W2GeO6 (space group Fddd, #70) / ML-r²SCAN / E_f: -1.9 eV/atom
SnYbSi2O7 (space group C2, #5) / ML-r2SCAN+U / E_f: -2.9 eV/atom
AuAsS (space group P21) / ML-r²SCAN / E_f: -0.1 eV/atom
Cs11Rb3Ni6W3F38 (space group P-1) / ML-r2SCAN+U / E_f: -2.8 eV/atom
Au3Be2Sc3HfF26 (space group C2/c, #15) / ML-r2SCAN+rVV10 / E_f: -3.0 eV/atom
RhHgCa2O6 (space group P-1, #2) / ML-r²SCAN / E_f: -1.6 eV/atom
TlPt2Sb3 (space group Pm, #6) / ML-r²SCAN / E_f: -0.4 eV/atom
CuSr2O2I (space group R-3m, #166) / ML-r²SCAN / E_f: -2.1 eV/atom